{"formula": "Y6WO12", "sg": "R-3", "case": "(01-12) surface", "xc": "ML-DFT-r2SCAN", "E_vac − E_VBM [eV]": 5.2}
{"formula": "orthorhombic ordered Si₀.₈₇₅Sn₀.₁₂₅C(010) surface", "sg": "Cmc2₁, No. 36", "xc": "ML-r2SCAN+rVV10", "E_vac − E_VBM [eV]": 5.4}